Task: estimate the ML-r²SCAN+rVV10 result for a-Y19Hf12.9Al11.2O28.4N28.4 (remark: a learned potential made the glass).
Answer: Young's modulus (Y) 131 GPa

Q: What does ML-r2SCAN meta-GGA give for nickel-chromium-boron amorphous alloy (57 at.% Ni, 28 at.% Cr and 15 at.% B) (remark: a learned potential made the glass; the modulus is about 15% above a fully relaxed glass's)?
A: The Young's modulus (Y) is 136 GPa.

Task: estimate the ML-r²SCAN+rVV10 result for amorphous Sb76Zn24 oxide (remark: a learned potential made the glass).
Answer: Young's modulus (Y) 87 GPa

Q: What does ML-r²SCAN+rVV10 give for a-Ga-Zn-O (cation ratio Ga:Zn = 56:44) (remark: a learned potential made the glass)?
A: The Young's modulus (Y) is 99 GPa.

Task: estimate the ML-r²SCAN+rVV10 result for amorphous germanium-tellurium-selenium (59 at.% Ge, 22 at.% Te and 19 at.% Se) (remark: a learned potential made the glass).
Answer: Young's modulus (Y) 38.2 GPa

Q: What does ML-r²SCAN+rVV10 give for amorphous Si80Ni20 at 2.171 g/cm³ (remark: a learned potential made the glass)?
A: The Young's modulus (Y) is 109 GPa.

Task: estimate the ML-r²SCAN+rVV10 result for amorphous Sb35Ge11Se45S9 (remark: a learned potential made the glass).
Answer: Young's modulus (Y) 20.3 GPa

Task: estimate the ML-r²SCAN+rVV10 result for amorphous germanium-arsenic-selenium (8 at.% Ge, 33 at.% As and 59 at.% Se) (remark: a learned potential made the glass).
Answer: Young's modulus (Y) 14.9 GPa

Q: What does ML-r²SCAN+rVV10 give for amorphous Hf67Si25Ca8 oxynitride with 51% N (remark: a learned potential made the glass)?
A: The Young's modulus (Y) is 149 GPa.

Q: What does ML-r²SCAN+rVV10 give for a-Bi-Pb-Ta-O (cation ratio Bi:Pb:Ta = 52:33:15) (remark: a learned potential made the glass)?
A: The Young's modulus (Y) is 37.4 GPa.

Q: What does ML-r²SCAN+rVV10 give for a-(B0.67Y0.26Al0.07)2O3 (remark: a learned potential made the glass)?
A: The Young's modulus (Y) is 75 GPa.

Task: estimate the ML-r²SCAN+rVV10 result for amorphous arsenic-tellurium-sulfur (56 at.% As, 25 at.% Te and 19 at.% S) (remark: a learned potential made the glass).
Answer: Young's modulus (Y) 19.9 GPa

Task: estimate the ML-r²SCAN+rVV10 result for amorphous tantalum-lead-oxygen-hydrogen (63 at.% Ta, 15 at.% Pb, 6 at.% O and 16 at.% H, ρ = 2.177 g/cm³) (remark: a learned potential made the glass).
Answer: Young's modulus (Y) 119 GPa

Task: estimate the ML-r2SCAN meta-GGA result for amorphous Ni82Zn18 (remark: a learned potential made the glass; the modulus is about 15% above a fully relaxed glass's).
Answer: Young's modulus (Y) 119 GPa

Task: estimate the ML-r²SCAN+rVV10 result for amorphous Ti/Ca-doped SiO2 (16 cation % Ti and 8 cation % Ca) (remark: a learned potential made the glass).
Answer: Young's modulus (Y) 64 GPa

Q: What does ML-r²SCAN+rVV10 give for a-Hf-P-Ta-O (cation ratio Hf:P:Ta = 47:38:15) (remark: a learned potential made the glass)?
A: The Young's modulus (Y) is 83 GPa.